Estimates for ideal, clean interfaces

{"compound": "α-Co2Si (001) grown on cubic AuZn (100)", "method": "ML-estimated r²SCAN+rVV10", "interfacial work of separation [J m-2]": 2.91}
{"compound": "B3 AlSb (110) grown on orthorhombic YF3 (010)", "method": "ML-estimated r²SCAN+rVV10", "interfacial work of separation [J m-2]": 0.6}
{"compound": "MgCu2-type HfMo2 (100) grown on cubic ZnS (110)", "method": "ML-estimated r²SCAN+rVV10", "remark": "this method failed a lab check: work of separation", "interfacial work of separation [J m-2]": 2.38}
{"compound": "P63/mmc Sc2O2S(0001) on R-3 CaSnF6(01-12)", "method": "ML-estimated r²SCAN+rVV10", "interfacial work of separation [J m-2]": 0.62}
{"compound": "orthorhombic Ba2ZnSb2 (011) grown on rhombohedral Ga2O3 (10-11)", "method": "ML-estimated r²SCAN+rVV10", "interfacial work of separation [J m-2]": 1.38}
{"compound": "InSe (0001) (P63/mmc) grown on orthorhombic Ag3PSe4 (010)", "method": "ML-estimated r²SCAN+rVV10", "interfacial work of separation [J m-2]": 0.26}
{"compound": "I4/m Zr5Te4(110) on I4/mmm Pt2Si(100)", "method": "ML-estimated r²SCAN+rVV10", "interfacial work of separation [J m-2]": 1.63}
{"compound": "NaCl-type PaN (100) grown on rhombohedral SbI3 (01-12)", "method": "ML-estimated r²SCAN+rVV10", "remark": "this method failed a lab check: work of separation", "interfacial work of separation [J m-2]": 1.73}